Li2O in Fm-3m, interstitial P, in the growth that favours it most
functional: ML-r²SCAN with HSE06 band edges
remark: further charges may be stable
defect formation enthalpy with the Fermi energy at midgap: 6.49 eV

Ba8HfPo7O24 in #12, nitrogen dopant on an oxygen site, in the growth that favours it most
functional: ML-r²SCAN with HSE06 band edges
remark: further charges may be stable
defect formation enthalpy with the Fermi energy at midgap: 3.43 eV

actinium(III) chloride in #176, zirconium dopant on an actinium site, in the growth that favours it most
functional: ML-r²SCAN+rVV10 with HSE06 band edges
remark: further charges may be stable
defect formation enthalpy with the Fermi energy at midgap: 1.16 eV

cotunnite-type cadmium difluoride, cadmium monovacancy, in the growth that favours it most
functional: ML-r²SCAN with HSE06 band edges
remark: further charges may be stable
defect formation enthalpy with the Fermi energy at midgap: 1.85 eV

Sr2YAg5S6 in P-1, Ho on Y's site, in the growth that favours it most
functional: ML-r²SCAN with HSE06 band edges
remark: further charges may be stable
defect formation enthalpy with the Fermi energy at midgap: 0.00 eV

Cu2ZnSnSeTe3 in #1, gold dopant on a selenium site, in the growth that favours it most
functional: ML-r²SCAN with HSE06 band edges
remark: further charges may be stable
defect formation enthalpy with the Fermi energy at midgap: 1.30 eV

strontium magnesium oxide (SrMgO2) in #152, interstitial fluorine atom
functional: an ML model of the study of a defect (r²SCAN, against HSE06's band edges)
remark: further charges may be stable
mid-gap defect formation energy in the most favourable chemical-potential limit: 0.58 eV

yttrium bismuth scandium oxide (Y2BiScO6) in #148, interstitial oxygen, in the growth that favours it most
functional: ML-r²SCAN with HSE06 band edges
remark: further charges may be stable
defect formation enthalpy with the Fermi energy at midgap: -0.52 eV

lead zirconium oxide in #2, gold dopant on a lead site, in the growth that favours it most
functional: ML-r²SCAN with HSE06 band edges
remark: further charges may be stable
defect formation enthalpy with the Fermi energy at midgap: 1.20 eV

copper titanium telluride (CuTiTe2) in #201, thorium dopant on a copper site, in the growth that favours it most
functional: ML-r²SCAN with HSE06 band edges
remark: further charges may be stable
defect formation enthalpy with the Fermi energy at midgap: 2.97 eV

barium gallium tin oxide (BaGa2Sn2O8) in #14, gallium-on-tin antisite defect, in the growth that favours it most
functional: ML-r²SCAN with HSE06 band edges
remark: further charges may be stable
defect formation enthalpy with the Fermi energy at midgap: 1.29 eV

Na3Ca3AlP4 in P63mc, Zn on Al's site
functional: an ML model of the study of a defect (r²SCAN, against HSE06's band edges)
remark: further charges may be stable
mid-gap defect formation energy in the most favourable chemical-potential limit: 0.14 eV